Estimated by a model fitted to DFT

ML-HSE06 run on m-HfO2, single Nb atom replacing Hf next to the In-on-Hf substitution finished: fixed-charge binding energy for In_Hf(-1) + Nb_Hf(+1) → In_Hf–Nb_Hf(0) = 0.34 eV
estimated HSE06 run on monoclinic ZrO2, Mo-on-Zr substitution paired with a single Mo atom replacing Zr at nearest-neighbour distance (remark: shallow levels aren't counted) finished: transition level below conduction band (-1/-2) = 0.57 eV
surrogate r2SCAN run on 4H-SiC, K_Si + V_Si complex [-1] finished: migration energy = 3.96 eV
ML-HSE06 run on alpha-GaN, Na on Ga's site next to S on N's site finished: complex binding energy for total charge -1 = 1.26 eV